Task: estimate the ML-r2SCAN+U result for the (02-1) surface of Ba24BeHf5O36 in P-1 (from the bulk band edges).
Answer: ionization potential (IP) 3.28 eV

Task: estimate the ML-r2SCAN+rVV10 with HSE06 band edges result for Fd-3m Ge(110) on I-4 Cu2ZnSnS4(100).
Answer: hole barrier from Ge into Cu2ZnSnS4 0.86 eV

Task: estimate the ML-r²SCAN result for amorphous Si0.61Al0.24Y0.15OxNy (N/(N+O) = 0.23) (remark: a learned potential made the glass).
Answer: predicted Eg including tail states 3.72 eV

Q: What does an ML model of a learned potential give for amorphous Si0.79Mg0.21OxNy (N/(N+O) = 0.29)?
A: The density (d) is 2.62 g/cm³.

Task: estimate the ML-r²SCAN result for amorphous B33Fe36P31 (remark: a learned potential made the glass; the modulus is about 15% above a fully relaxed glass's).
Answer: Young's modulus 172 GPa

Task: estimate the ML-r²SCAN result for NaLa2IrO6 in P21/c, No. 14 (T = 300 K).
Answer: κ_lat without phonon-isotope scattering 2.97 W m-1 K-1

Q: What does ML-r²SCAN give for Ba3Al2GaPd6Au12 in P21/m?
A: The predicted E_gap is 0.00 eV.

Task: estimate the ML-r²SCAN result for TaGa9Fe6Co18W3 in P4/mmm, No. 123.
Answer: shear elastic modulus 104 GPa